Estimated by a model fitted to DFT

{"compound": "P21/m ZrS3(001) on P-3m1 La2O2S(0001)", "method": "estimated r²SCAN+rVV10", "work of separation [J/m2]": 0.44}
{"compound": "Fm-3m Ir(110) on I4/mmm WSi2(110)", "method": "estimated r²SCAN+rVV10", "work of separation [J/m2]": 5.28}
{"compound": "R-3m HgIn(01-12) on P4/nmm TmOI(001)", "method": "estimated r²SCAN+rVV10", "remark": "this method failed a lab check: work of separation", "work of separation [J/m2]": 0.37}
{"compound": "PrMg(110)/zirconium digermanide (010) junction", "method": "estimated r²SCAN+rVV10", "work of separation [J/m2]": 2.62}